Estimated by a model fitted to DFT

| Formula | Functional | Remark | Work of separation [J/m^2] |
|---|---|---|---|
| hexagonal YGa2 (11-20) grown on γ′-Cu3Al (021) | ML-r2SCAN+rVV10 | - | 2.5 |
| cubic BaSnO3 (100) grown on orthorhombic SrZrO3 (010) | ML-r2SCAN+rVV10 | - | 3.1 |
| cubic TiN (100) grown on α-Pt2Si (112) | ML-r2SCAN+rVV10 | - | 1.8 |
| Ibam Ba2ZnAs2(010) on Pm-3m CsCl(110) | ML-r2SCAN+rVV10 | - | 0.4 |
| monoclinic Pd7Se2 (10-1) grown on pyroxene-type BiGaO3 (001) | ML-r2SCAN+rVV10 | this method failed a lab check: work of separation | 1 |
| orthorhombic Pd3S (001) grown on α-Ti3AlC2 (0001) | ML-r2SCAN+rVV10 | - | 4.5 |
| Be(0001) on B2O3(01−11) (trigonal boria structure) | ML-r2SCAN+rVV10 | this method failed a lab check: a work of adhesion's change between two substrates | 0.2 |
| Pm-3m SmRh(110) on P4/mmm NbIr(101) | ML-r2SCAN+rVV10 | - | 3.6 |